Machine-learning estimates, not calculations

compound, theory, remark, ideal work of separation [J/m2]
tetragonal HfH2(101)/NaCl-type PaAs(100) junction, ML-estimated r2SCAN+rVV10, -, 1.8
cubic LaPd3(110)/t-HfO2(100) junction, ML-estimated r2SCAN+rVV10, this method failed a lab check: work of separation, 1.5
trigonal SiTe2(0001)/B1 CdO(100) junction, ML-estimated r2SCAN+rVV10, this method failed a lab check: work of separation, 0.5
I-42d CuGaSe2(101) on R-3m CuAlO2(01-12), ML-estimated r2SCAN+rVV10, -, 0.8
interface between Sn(100) and B-terminated TaB2(0001), ML-estimated r2SCAN+rVV10, "this method has passed no lab check, and failed one on pairs that react", 1.5
B1 LuN(100)/orthorhombic Bi2TeO6(010) junction, ML-estimated r2SCAN+rVV10, -, 2
interface between Rh(001) and Ti-terminated Ti5Si3(10−11), ML-estimated r2SCAN+rVV10, "this method has passed no lab check, and failed one on pairs that react", 5.9
hexagonal Re(10-11)/rhombohedral Al4C3(0001) junction, ML-estimated r2SCAN+rVV10, this method failed a lab check: work of separation, 2.5
hexagonal MoP(10-10)/cubic MgAu(111) junction, ML-estimated r2SCAN+rVV10, -, 1.8
rhombohedral Ni3C(11-23)/hexagonal Pt2Ge(10-10) junction, ML-estimated r2SCAN+rVV10, -, 3.6
P63/mmc Be(10-10) on Immm K2PtS2(001), ML-estimated r2SCAN+rVV10, this method failed a lab check: work of separation, 0.4
tetragonal CuInSe2(110)/PbFCl-type LaSF(001) junction, ML-estimated r2SCAN+rVV10, -, 0.7